Task: estimate the ML-r²SCAN with HSE06 band edges result for the AlGaSb2(110)–CoSn2 interface (remark: this method failed a lab check).
Answer: hole barrier 0.33 eV

Q: What does ML-r²SCAN with HSE06 band edges give for the InAlAs2(110)–TiCr2 interface (remark: this method failed a lab check)?
A: The hole barrier is 0.96 eV.

Task: estimate the ML-r²SCAN with HSE06 band edges result for the c-BN(001)–Y interface (remark: this method failed a lab check).
Answer: hole barrier 2.48 eV

Task: estimate the ML-r²SCAN with HSE06 band edges result for the Ge(111)–ScB2 interface (remark: this method failed a lab check).
Answer: hole barrier 0.13 eV

Q: What does ML-r²SCAN with HSE06 band edges give for the Ga2AsSb(001)–V5Si3 interface (remark: this method failed a lab check)?
A: The hole barrier is 0.22 eV.

Task: estimate the ML-r²SCAN with HSE06 band edges result for the GaN(10-10)–ScNi interface (remark: this method failed a lab check).
Answer: hole barrier 2.46 eV

Task: estimate the ML-r²SCAN with HSE06 band edges result for the diamond(111)–HfRh interface (remark: this method failed a lab check).
Answer: hole barrier 1.23 eV

Q: What does ML-r²SCAN with HSE06 band edges give for the AlP(110)–Au3Cu interface (remark: this method failed a lab check)?
A: The hole barrier is 1.25 eV.

Task: estimate the ML-r²SCAN with HSE06 band edges result for Mo3Ga on 3C-SiC(001) (remark: this method failed a lab check).
Answer: hole barrier 1.74 eV

Task: estimate the ML-r²SCAN with HSE06 band edges result for the GaSb(100)–NbNi3 interface (remark: this method failed a lab check).
Answer: hole barrier 0.12 eV

Task: estimate the ML-r²SCAN with HSE06 band edges result for Sc2Pt on SiGe(110) (remark: this method failed a lab check).
Answer: hole barrier 0.52 eV

Task: estimate the ML-r²SCAN with HSE06 band edges result for Zr5Si3 on c-BN(110) (remark: this method failed a lab check).
Answer: hole barrier 2.90 eV

Q: What does ML-r²SCAN with HSE06 band edges give for PdSn3 on AlGaSb2(110) (remark: this method failed a lab check)?
A: The hole barrier is 0.30 eV.

Q: What does ML-r²SCAN with HSE06 band edges give for the O-terminated diamond(100)–PtCoO2 interface (remark: this method failed a lab check)?
A: The hole barrier is 2.09 eV.

Task: estimate the ML-r²SCAN with HSE06 band edges result for the diamond(110)–Ta2Ni interface (remark: this method failed a lab check).
Answer: hole barrier 1.01 eV

Q: What does ML-r²SCAN with HSE06 band edges give for the SiGe(110)–Nb3Pb interface (remark: this method failed a lab check)?
A: The hole barrier is 0.42 eV.

Task: estimate the ML-r²SCAN with HSE06 band edges result for the Cd2SeTe(110)–ScAu interface (remark: this method failed a lab check).
Answer: hole barrier 1.34 eV

Q: What does ML-r²SCAN with HSE06 band edges give for the AlGaN2(000-1)–ScH2 interface (remark: this method failed a lab check)?
A: The hole barrier is 2.95 eV.

Task: estimate the ML-r²SCAN with HSE06 band edges result for the H-terminated diamond(100)–Pt3In interface (remark: this method failed a lab check).
Answer: hole barrier 0.39 eV

Task: estimate the ML-r²SCAN with HSE06 band edges result for the InGaAs2(001)–Zr2Ni interface (remark: this method failed a lab check).
Answer: hole barrier 0.66 eV

Task: estimate the ML-r²SCAN with HSE06 band edges result for the InAlAs2(001)–Mo3Si interface (remark: this method failed a lab check).
Answer: hole barrier 0.77 eV

Q: What does ML-r²SCAN with HSE06 band edges give for the InGaAs2(110)–Nb3Ir interface (remark: this method failed a lab check)?
A: The hole barrier is 0.61 eV.

Q: What does ML-r²SCAN with HSE06 band edges give for the AlN(10-10)–Zr3Au interface (remark: this method failed a lab check)?
A: The hole barrier is 3.26 eV.

Q: What does ML-r²SCAN with HSE06 band edges give for the Si(110)–YPb3 interface, with interfacial H (remark: this method failed a lab check)?
A: The hole barrier is 0.59 eV.

Q: What does ML-r²SCAN with HSE06 band edges give for the 3C-SiC(110)–NiBi2 interface (remark: this method failed a lab check)?
A: The hole barrier is 1.59 eV.

Task: estimate the ML-r²SCAN with HSE06 band edges result for the α-Ga2O3(11-20)–Zn interface (remark: this method failed a lab check).
Answer: hole barrier 3.87 eV

Task: estimate the ML-r²SCAN with HSE06 band edges result for TiPt8 on CdZnTe2(001) (remark: this method failed a lab check).
Answer: hole barrier 0.56 eV

Task: estimate the ML-r²SCAN with HSE06 band edges result for the GaAs(110)–NbGe2 interface (remark: this method failed a lab check).
Answer: hole barrier 0.65 eV

Q: What does ML-r²SCAN with HSE06 band edges give for the O-terminated diamond(111)–NbB interface (remark: this method failed a lab check)?
A: The hole barrier is 1.82 eV.

Task: estimate the ML-r²SCAN with HSE06 band edges result for the AlN(0001)–Ni interface (remark: this method failed a lab check).
Answer: hole barrier 2.44 eV

Task: estimate the ML-r²SCAN with HSE06 band edges result for InP3 on GaAs(001) (remark: this method failed a lab check).
Answer: hole barrier 0.68 eV

Task: estimate the ML-r²SCAN with HSE06 band edges result for the AlGaAs2(110)–WSi2 interface (remark: this method failed a lab check).
Answer: hole barrier 0.93 eV